| formula | space group | system | method | remark | result |
|---|---|---|---|---|---|
| Cd2PSb3Sn2 | C2, #5 | - | ML-r2SCAN+rVV10 | - | predicted bandgap 0.05 eV |
| a-B–Al–O–N (23.5 at.% B, 20.1 at.% Al, 38.3 at.% O and 18 at.% N) | - | - | ML-r2SCAN+rVV10 | a learned potential made the glass | Young modulus 120 GPa |
| Ge2LiN3 | Cmc21, #36 | - | ML-DFT-r2SCAN | - | bulk modulus K 140 GPa |
| a-FeCoPN (atomic ratio Fe:Co:P:N = 79:5:6:10) | - | - | ML-DFT-r2SCAN | a learned potential made the glass | dens. 7.34 g cm⁻³ |
| NaMoO2 | P-1 | (02-1) surface | ML-DFT-r2SCAN | - | E_surf 1.07 J m⁻² |
| barium chromium hafnium oxide (BaCrHfO6) | P-421m, #113 | (110) face | ML-DFT-r2SCAN | - | E_surf 0.55 J m⁻² |
| ordered Mg0.9375Cd0.0625Se | Im-3m, #229 | - | ML-r2SCAN, without spin-orbit coupling, over all directions | - | electron band mass 0.269 mₑ |
| barium zirconium oxide (Ba3Zr2O11) | I4/mmm, #139 | temperature: 300 | ML-DFT-r2SCAN | - | mean κ_lat at 300 K with no phonon–isotope scattering (r2SCAN phonon BTE) 2.44 W/(m·K) |
| intermetallic Rh4Ga | I4/m, #87 | - | ML-OFR2 | - | predicted bandgap 0.00 eV |
| HoTi6Nb2Al4Rh2 | I4/mmm | - | ML-DFT-r2SCAN | 4f levels left out | predicted bandgap 0.00 eV |
| AlNdO12Pb2SrTi3 | C2/c, #15 | - | ML-DFT-r2SCAN | - | high-frequency dielectric constant 5.81 |
| a-ScO1.09N0.27 on a GaSb substrate | - | - | ML-r2SCAN with hybrid band edges | a learned potential made the glass; this method failed a lab check | conduction band offset (insulator relative to the semiconductor) 1.82 eV |